Estimates, from a fitted model

Columns: ML-estimated elastic constant C11 [GPa]; ML-estimated shear modulus [gigapascals]
GdCo4Bi12 is 107 26
Ho3NiGe2Pt3 is 205 56
SnV2O7 is 121 30
Tb2Zr2O7 is 311 90
Pt0.9Pd0.1Br is 48.3 12
Sr0.2Ba0.8BrF is 74 20
Zr2Co3 is 208 47
P0.85As0.15 is 149 22